Task: estimate the ML-r2SCAN+rVV10 result for a (20-1) slab of monoclinic La2O2(SO4) [C2/c, No. 15].
Answer: surface formation energy 0.87 J/m^2

Q: What does ML-DFT (r2SCAN) give for a (51-2) slab of monoclinic copper zirconium titanium carbide CuZrTi4C3 [C2/m, No. 12]?
A: The surface formation energy is 1.93 J/m^2.